Surrogate-model predictions

* α-aluminum oxide, F_O–Cl_i complex: surrogate DFT-HSE06 binding energy of the complex for F_O¹⁺ + Cl_i⁰ ⇌ (F_O–Cl_i)¹⁺ (positive means attraction) 0.45 eV
* HfO2 (space group Pca21), Na on Hf's site next to interstitial Li: ML-estimated DFT-HSE06 (remark: shallow levels aren't counted) (2-/4-) CTL below the CBM 0.03 eV
* HfZrO4 (space group Pc), Si on Zr's site next to interstitial Be, an ordered alloy: ML-predicted DFT-HSE06 (remark: shallow levels aren't counted) (2+/0) CTL below the CBM 1.38 eV
* 4H-silicon carbide, diffusion of C-site Mg via C vacancies, -4 charge state: ML-estimated DFT-r2SCAN migration barrier 4.04 eV
* α-quartz silicon dioxide (space group P3221), Al_Si–Li_i complex: estimated DFT-HSE06 binding energy of the complex for p-type limit, EF = Ev (positive means attraction) 0.09 eV
* silicon (Si), diffusion of Si-site Lu via Si vacancies, neutral: estimated DFT-r2SCAN migration barrier 2.58 eV
* ZnO (space group P63mc), Sn migration by the interstitial mechanism, wurtzite, charge 0: ML-predicted DFT-r2SCAN migration barrier 0.85 eV
* bixbyite indium(III) oxide (space group Ia-3), As_O–Ca_In complex: ML-predicted DFT-HSE06 binding energy of the complex for neutral defects (positive means attraction) 2.06 eV
* aluminum nitride (AlN), Ag_Al–C_Al complex: ML-predicted DFT-HSE06 binding energy of the complex for n-type limit, EF = Ec (positive means attraction) -1.17 eV
* gallium(III) nitride (GaN), Cu_Ga–V_N complex: estimated DFT-HSE06 binding energy of the complex for p-type limit, EF = Ev (positive means attraction) 1.74 eV
* bromellite (beryllia), Hf_Be–W_Be complex: surrogate DFT-HSE06 binding energy of the complex for n-type limit, EF = Ec (positive means attraction) 0.75 eV
* monoclinic ZrO2 (space group P21/c), Ge on Zr's site next to In on Zr's site: estimated DFT-HSE06 binding energy of the complex for Ge_Zr⁰ + In_Zr⁰ ⇌ (Ge_Zr–In_Zr)⁰ (positive means attraction) 0.47 eV